Machine-learning estimates, not calculations

{"compound": "4H-SiC", "space_group": "P63mc, No. 186", "system": "V_Si-mediated Zr_Si diffusion, singly negative", "method": "ML-predicted DFT (r2SCAN)", "migration barrier [eV]": 3.97}